* RbGe3SbO9 (P-6c2, No. 188): ML-r2SCAN maximum thickness-mode electromechanical coupling coefficient k_t² 0.00 %